Neural-network predictions for possibly hypothetical materials:

When the Ga(010)/ZnGa₂O₄(001) interface is calculated with ML-r²SCAN+rVV10 (remark: this method failed a lab check), the work of separation is 1.11 J/m^2.

When Ni(001) on RhSi(001) (FeSi structure) is calculated with ML-r²SCAN+rVV10 (remark: this method failed a lab check), the work of separation is 4.02 J/m^2.

When Cr(110) on NbSi2(11−21) (C40 structure) is calculated with ML-r²SCAN+rVV10 (remark: this method failed a lab check), the work of separation is 4.02 J/m^2.

We ran ML-r²SCAN+rVV10 on the Cr(110)/KCl(001) interface (remark: this method failed a lab check) and found that its work of separation is 0.42 J/m^2.

When Ag(001) on LiTaO3(10−10) (lithium niobate structure) is calculated with ML-r²SCAN+rVV10 (remark: this method failed a lab check), the work of separation is 0.64 J/m^2.

When the Ir(111)/Al-terminated Ti₂AlN(0001) interface is calculated with ML-r²SCAN+rVV10 (remark: this method failed a lab check), the work of separation is 5.01 J/m^2.

When the Na(110)/PdCoO₂(011̄1) interface is calculated with ML-r²SCAN+rVV10 (remark: this method failed a lab check), the work of separation is 1.91 J/m^2.

We ran ML-r²SCAN+rVV10 on K(110) on CaWO4(001) (scheelite structure) (remark: this method failed a lab check) and found that its work of separation is 0.40 J/m^2.

When the Rh(001)/LaOBr(001) interface is calculated with ML-r²SCAN+rVV10 (remark: this method failed a lab check), the work of separation is 0.74 J/m^2.

We ran ML-r²SCAN+rVV10 on the RuAl(110)/TiO2-terminated BaTiO₃(001) interface (remark: this method failed a lab check) and found that its work of separation is 1.97 J/m^2.

We ran ML-r²SCAN+rVV10 on the K(110)/anatase-structured TiO₂(001) interface (remark: this method failed a lab check) and found that its work of separation is 1.10 J/m^2.

When the Fe(110)/B-terminated ReB₂(0001) interface is calculated with ML-r²SCAN+rVV10 (remark: this method failed a lab check), the work of separation is 4.22 J/m^2.

We ran ML-r²SCAN+rVV10 on the Zn(0001)/LiF(001) interface (remark: this method failed a lab check) and found that its work of separation is 0.28 J/m^2.

When the Bi(0001)/Mo-terminated MoC(0001) interface is calculated with ML-r²SCAN+rVV10 (remark: this method failed a lab check), the work of separation is 1.53 J/m^2.

We ran ML-r²SCAN+rVV10 on Mo(110) on B-ended HfB2(0001) (aluminium diboride structure) (remark: this method failed a lab check) and found that its work of separation is 6.12 J/m^2.

We ran ML-r²SCAN+rVV10 on the Bi(0001)/B-terminated MoB₂(0001) interface (remark: this method failed a lab check) and found that its work of separation is 0.91 J/m^2.

We ran ML-r²SCAN+rVV10 on the RuAl(110)/Nb₂C(011̄1) interface (remark: this method failed a lab check) and found that its work of separation is 4.10 J/m^2.

When Cd(0001) on Al2O3(11−20) (corundum structure) is calculated with ML-r²SCAN+rVV10 (remark: this method failed a lab check), the work of separation is 0.55 J/m^2.

When Os(0001) on Ti-ended Ti2AlN(0001) (211 MAX structure) is calculated with ML-r²SCAN+rVV10 (remark: this method failed a lab check), the work of separation is 6.34 J/m^2.

We ran ML-r²SCAN+rVV10 on the AgMg(110)/Pd₂Si(101̄1) interface (remark: this method failed a lab check) and found that its work of separation is 2.25 J/m^2.

When the Ce(111)/Ta₂C(0001) interface is calculated with ML-r²SCAN+rVV10 (remark: this method failed a lab check), the work of separation is 3.55 J/m^2.

We ran ML-r²SCAN+rVV10 on Ag(001) on Si-ended La2SiO5(010) (X1 oxyorthosilicate structure) (remark: this method failed a lab check) and found that its work of separation is 0.67 J/m^2.

When Ga(010) on Si2N2O(110) (sinoite structure) is calculated with ML-r²SCAN+rVV10 (remark: this method failed a lab check), the work of separation is 1.47 J/m^2.

We ran ML-r²SCAN+rVV10 on the Sb(0001)/Ta₂O₅(100) interface (remark: this method failed a lab check) and found that its work of separation is 0.32 J/m^2.